Formula & Method & Remark & Metal gate effective work function [eV] \\
\hline
LaTa in contact with a-ZrO2 & ML-DFT (r2SCAN) & a learned potential made the glass; this method failed a lab check & 3.6 \\